compound & space group & system & method & mean of the two principal surface stresses (tension positive) [N/m] \\
\hline
AgAs$_{3}$In$_{2}$S$_{2}$Te$_{3}$(1 1 6) slab & I$\bar{4}$m2 & - & ML-r²SCAN+rVV10 & 0.35 \\
Au$_{2}$Sn$_{2}$Y(1 1 1) slab & P4/nmm & - & ML-DFT (r2SCAN) & 1.70 \\
ScRh2Ge2 & I4/mmm & (001) surface & ML-DFT (r2SCAN) & 0.16 \\
GaMoNi$_{2}$(1 1 0) slab & Fm$\bar{3}$m & - & ML-DFT (r2SCAN) & 3.85 \\
Co$_{3}$Ta$_{2}$Ti$_{2}$(0 0 1) slab & C2/m & - & ML-DFT (r2SCAN) & 2.04 \\
B$_{9}$CdP(10$\bar{1}$1) slab & R$\bar{3}$m & - & ML-DFT (r2SCAN) & -0.03 \\
Ag$_{5}$Ca$_{2}$Zn$_{5}$(0 0 1) slab & Pmmm & - & ML-r²SCAN+rVV10 & 0.61 \\
NZn$_{2}$Zr(1 1 0) slab & P4/mmm & - & ML-DFT (r2SCAN) & 2.28 \\
AlLaSnZn$_{2}$(1 1 2) slab & P4/nmm & - & ML-DFT (r2SCAN) & 1.52 \\
ordered Mg$_{0.5}$Zn$_{0.5}$Se(1 0 2) slab & I$\bar{4}$2d & - & ML-r²SCAN+rVV10 & 0.17 \\
La$_{5}$Si$_{3}$(10$\bar{1}$0) slab & P6$_{3}$/mcm & - & ML-DFT (r2SCAN) & 0.99 \\
EuGe$_{2}$Ti$_{2}$(1 0 3) slab & I4/mmm & - & ML-DFT (r2SCAN) & 0.81 \\
Na4BeCuSn2O8 & P-1 & (010) surface & ML-DFT (r2SCAN) & 0.75 \\
CaRhSi(1 0 0) slab & P2$_{1}$3 & - & ML-DFT (r2SCAN) & 0.76 \\
Al$_{4}$Ir$_{9}$Sb$_{6}$Ti$_{6}$(1 0 0) slab & Pa$\bar{3}$ & - & ML-DFT (r2SCAN) & 1.90 \\
Sb$_{3}$TiZr$_{5}$(0001) slab & P6$_{3}$/mcm & - & ML-DFT (r2SCAN) & 1.56 \\